ML-r2SCAN meta-GGA predicts that Se and Si on each other's sites in Si2Se (Pmmn) (charge: 0) has an energy cost of swapping two nearby atoms of 2.60 eV.

ML-r2SCAN meta-GGA gives Ru and Ga on each other's sites in CoRu3Ga4 (Im-3m) (charge: 0) an energy cost of swapping two nearby atoms of 1.41 eV.